Read every value below as a machine-learned estimate of what the stated method would give, not as a calculation or measurement. Some random noise has been added.

Surrogate DFT-r2SCAN segregation energy (energy change on moving the dopant from inside the semiconductor to its most stable interface site) for one In atom in place of a host Ge atom sitting between the Sc (hcp) film and the Ge(110) surface (remark: an idealized interface): -1.3 eV.
With surrogate r2SCAN+rVV10, the relaxed film-substrate work of separation for the NiAl(110)/ζ-Fe2N-type V2C(111) interface after the addition of C at a coverage of 0.59 ML (remark: this method has passed no lab check, and failed one on pairs that react) is 2.8 J/m2.
Here the segregation energy (minimum dopant energy over interface sites minus its energy within the semiconductor) for the Zr2Ni (relaxed from COD 1539772)/SiGe(001) heterointerface hosting one Cl atom in an interstitial position (remark: an idealized interface) is given by surrogate DFT-r2SCAN as -3.32 eV.
Surrogate DFT-r2SCAN puts the interfacial work of separation for a film of Nb(110) on Ti-terminated 211 MAX-type Ti2AlN(0001) with a sheet density of 2.6e14 F atoms per cm² at the interface (remark: not checked against measurements) at about 3.28 J/m2.
Surrogate DFT-HSE06 trap binding energy (last interstitial only, all species neutral, positive if trapped) for one vanadium atom in an interstitial position attached to a vacant site bordered by three Te in substitutional positions in germanium: about 2.1 eV.
If surrogate r2SCAN+rVV10 is used for the Ru(0001)/Ti-terminated tetragonal perovskite-type PbTiO3(100) junction incorporating 9.2e14 C atoms per square centimetre (remark: this method failed a lab check: a work of adhesion's change between two substrates), the resulting relaxed film-substrate work of separation is 1.9 J/m2.
In the surrogate DFT-HSE06 description of a defect pair of tin-site antimony and oxygen-site arsenic in α-SnO, the binding energy (positive if they attract) (between neutral defects) is 1.0 eV.
What does surrogate DFT-HSE06 give for the binding energy of the complex (energy cost of separating the pair) for neutral defects of Ag at an interstitial site neighboring Na at an interstitial site in quartz (silica) (#154)? about 1.09 eV.
Question: For an interface between CaAl2 and Si(111) containing Al at a site normally held by Si (remark: an idealized interface), what is the interfacial segregation energy (energy at the preferred interface site, taking the semiconductor interior as zero) in surrogate DFT-r2SCAN? Answer: -1.0 eV.
Using surrogate DFT-r2SCAN, we find that the interface segregation energy (lowest-energy interface site minus semiconductor bulk site) for the S_i defect at the interface between Nb3Pt and Si(001) (remark: an idealized interface) is -2.4 eV.
In the case of the Cu(111)/HfO2(-111) (baddeleyite type) interface after the addition of B at 0.62 monolayer coverage (remark: not checked against measurements), the separation energy per unit area (after relaxation, impurity kept on the side that minimizes the energy) from surrogate DFT-r2SCAN is 0.9 J/m2.
Applied to a missing oxygen atom next to substitutional antimony on the scandium site (V<sub>O</sub>–Sb<sub>Sc</sub>) in C-type scandium oxide, surrogate DFT-HSE06 gives the E<sub>bind</sub> (> 0 is attractive) for neutral pair from neutral constituents as 1.61 eV.
Surrogate DFT-r2SCAN bulk-to-interface transfer energy (dopant energy at the best interface site minus that in the semiconductor) for an extra Cu atom between lattice sites at the interface that Si(111) forms with Ir2Si (remark: an idealized interface): -1.1 eV.
This section concerns Al-terminated 211 MAX-type Ti2AlN(0001) coated with In(101), with Mg at 10.2 atoms per nm² at the boundary (remark: not checked against measurements), whose relaxed separation energy per unit area in surrogate DFT-r2SCAN is 0.9 J/m2.
Checked the surrogate DFT-r2SCAN work of separation (relaxed, with the impurity staying on whichever surface gives the lower energy) for an overlayer of Cr(110) on N-terminated TaN(0001) (tungsten carbide type) with Cr at a coverage of 0.29 ML at the buried interface (remark: not checked against measurements) and got 2.78 J/m2.
Within surrogate DFT-r2SCAN, the relaxed work of separation for Cu(111) bonded to TiSi-terminated Mn5Si3-type Ti5Si3(0001) with 8.4e14 atoms/cm² of B in between (remark: not checked against measurements) comes to 3.3 J/m2.
